Formula & Functional & Remark & n-type Schottky barrier [eV] \\
\hline
cubic TiN (100) on a monoclinic As2S3 (010) substrate & ML-r2SCAN+rVV10 with HSE06 band edges & this method failed a lab check & 0.9 \\
cubic ScAl3 (110) on an orthorhombic SrZrO3 (001) substrate & ML-r2SCAN+rVV10 with HSE06 band edges & this method failed a lab check & 0.9 \\
cubic LuRh2 (100) on a monoclinic Gd3BiO3 (100) substrate & ML-r2SCAN+rVV10 with HSE06 band edges & this method failed a lab check; 4f levels left out & 0.9 \\
Pnma PtSi(011) on I41/a BaAu2O4(100) & ML-r2SCAN+rVV10 with HSE06 band edges & this method failed a lab check & 1.1 \\
oP10-CrB4 (100) on a zircon-type YVO4 (100) substrate & ML-r2SCAN+rVV10 with HSE06 band edges & this method failed a lab check & 0.4 \\
Mn5Si3-type Y5Si3 (10-10) on a cubic RbCl (100) substrate & ML-r2SCAN+rVV10 with HSE06 band edges & this method failed a lab check & 0.6 \\
Pnma Pt2Ge3(100) on Cmc21 Zn2PN3(100) & ML-r2SCAN+rVV10 with HSE06 band edges & this method failed a lab check & 2.3 \\
hexagonal Re (10-10) on a hexagonal BeO (10-10) substrate & ML-r2SCAN+rVV10 with HSE06 band edges & this method failed a lab check & 5.0 \\
Fm-3m LuS(100) on P4/nmm PrOBr(001) & ML-r2SCAN+rVV10 with HSE06 band edges & this method failed a lab check; 4f levels left out & 0.4 \\
Fm-3m Pd(110) on P63/mmc K3Sb(0001), fit 4 & ML-r2SCAN+rVV10 with HSE06 band edges & this method failed a lab check & -0.2 \\
tetragonal W2B (001) on a tetragonal WO3 (001) substrate & ML-r2SCAN+rVV10 with HSE06 band edges & this method failed a lab check & -0.9 \\
Im-3m Nb(110) on Cmcm Al2TiO5(011) & ML-r2SCAN+rVV10 with HSE06 band edges & this method failed a lab check & 0.6 \\
C40 NbGe2 (10-10) on an orthorhombic GaO2H (100) substrate & ML-r2SCAN+rVV10 with HSE06 band edges & this method failed a lab check & 0.6 \\
α-Ti3SiC2 (10-12) on a tetragonal NaMgAs (001) substrate & ML-r2SCAN+rVV10 with HSE06 band edges & this method failed a lab check & 0.3 \\
rock-salt TbAs (100) on a tetragonal ZrO2 (001) substrate & ML-r2SCAN+rVV10 with HSE06 band edges & this method failed a lab check; 4f levels left out & 1.2 \\
A15 Nb3Te (111) on a rhombohedral SrCN2 (01-12) substrate & ML-r2SCAN+rVV10 with HSE06 band edges & this method failed a lab check & 1.3 \\